These calculated values have been blurred a little, so none is exact

compound; space group; system; functional; remark; result
m-HfO2; -; N interstitial paired with Nb at the Hf position (N_i–Nb_Hf); approximate HSE06; "Nb_Hf–N_i can rearrange into a lower defect; N_i can rearrange into a lower defect"; binding energy (positive if they attract) (Nb_Hf(+1) + N_i(+1) → Nb_Hf–N_i(+2)) -0.71 eV
zinc-blende InP; -; Zn at the In position paired with Zn at the In position (Zn_In–Zn_In); approximate HSE06; -; binding energy (positive if they attract) (Zn_In(-1) + Zn_In(-1) → Zn_In–Zn_In(-2)) -0.42 eV
4H-SiC; P63mc; O on C's site next to a vacancy of C; approximate HSE06; -; binding energy (positive if they attract) (O_C(+2) + v_C(+2) → O_C–v_C(+4)) -1.3 eV
α-Al2O3; -; Hf at the Al position paired with Cl at the O position (Hf_Al–Cl_O); approximate HSE06; -; binding energy (positive if they attract) (Cl_O(+1) + Hf_Al(+1) → Cl_O–Hf_Al(+2)) -0.59 eV
monoclinic Ga1 In1 O4 Zn1; #10; F interstitial paired with Al at the Zn position (F_i–Al_Zn), compositionally ordered alloy; approximate HSE06; F_i can rearrange into a lower defect; binding energy (positive if they attract) (Fermi level at mid-gap) 0.82 eV
alpha-quartz SiO2; P3221; F on O's site next to P on Si's site; approximate HSE06; -; binding energy (positive if they attract) (F_O(-1) + P_Si(-1) → F_O–P_Si(-2)) 0.22 eV
bixbyite In2O3; #206; F interstitial paired with Zn at the In position (F_i–Zn_In); approximate HSE06; "Zn_In–F_i(0) can rearrange into a lower defect; the host may rearrange around Zn_In–F_i(0); Zn_In–F_i can rearrange into a lower defect; F_i can rearrange into a lower defect"; binding energy (positive if they attract) (between neutral defects) 0.56 eV
rutile TiO2; P42/mnm; Nb on Ti's site next to a vacancy of O; approximate HSE06; sensitive to the host's soft mode; binding energy (positive if they attract) (Nb_Ti(0) + v_O(0) → Nb_Ti–v_O(0)) -0.63 eV